# Estimates from a network trained on simulations for materials that may not exist (not first-principles results)

ML-r2SCAN+rVV10 run on P21/c Ba2TiO4(001) on P-3m1 HfS2(0001) (remark: this method failed a lab check) finished: ideal work of separation = 0.30 J/m²
ML-r2SCAN+rVV10 run on Fd-3m Si(100) on Pm-3m YAg(100) (remark: this method failed a lab check) finished: ideal work of separation = 3.01 J/m²
ML-r2SCAN+rVV10 run on PdCoO2(01-15) grown on PbSe(100) (remark: this method failed a lab check) finished: ideal work of separation = 1.50 J/m²
ML-r2SCAN+rVV10 run on Im-3m Na(110) on Fm-3m NaCl(110), fit 2 (remark: this method failed a lab check) finished: ideal work of separation = 0.28 J/m²
ML-r2SCAN+rVV10 run on Pt(100) grown on KF(100) (remark: this method failed a lab check) finished: ideal work of separation = 0.46 J/m²
ML-r2SCAN+rVV10 run on Fm-3m TiN(100) on P42/nmc ZrO2(100) (remark: this method failed a lab check) finished: ideal work of separation = 1.44 J/m²
ML-r2SCAN+rVV10 run on SrP(10-10) grown on cubic C(110), lattice match 3 (remark: this method failed a lab check) finished: ideal work of separation = 2.24 J/m²
ML-r2SCAN+rVV10 run on TaO2(101) grown on TiO2(112) (I4_1/amd) (remark: this method failed a lab check) finished: ideal work of separation = 2.27 J/m²
ML-r2SCAN+rVV10 run on LuPd(100) grown on Hf3Ge2(100) (remark: this method failed a lab check) finished: ideal work of separation = 3.29 J/m²
ML-r2SCAN+rVV10 run on Ca2V2O7(001) grown on ZrMo2O8(001) (remark: this method failed a lab check) finished: ideal work of separation = 1.14 J/m²
ML-r2SCAN+rVV10 run on Cmcm BaPd(111) on R-3m SrZrN2(10-14) (remark: this method failed a lab check) finished: ideal work of separation = 0.88 J/m²
ML-r2SCAN+rVV10 run on Cmcm ZrSi2(021) on Pm-3m TmIn3(100), fit 4 (remark: this method failed a lab check) finished: ideal work of separation = 2.02 J/m²